Surrogate-model predictions for real and hypothetical materials (not first-principles results).

With ML-DFT (r2SCAN), we obtain for Zr2Re7N14 (space group Amm2) a bulk modulus K of 234 GPa. With ML-DFT (r2SCAN), we obtain for ordered BaLaTe0.5S0.5P (space group R3m) a bulk modulus K of 51 GPa.